Surrogate-model predictions

At the surrogate r2SCAN+rVV10 level, Fd-3m LaMg2(111) on Pbcn W2C(010) shows a work of separation of 3.65 J/m².
At the surrogate r2SCAN+rVV10 level, cubic GaP(111)A with a rhombohedral PdCoO2(0001) overlayer (remark: this method failed a lab check: work of separation) shows a work of separation of 3.27 J/m².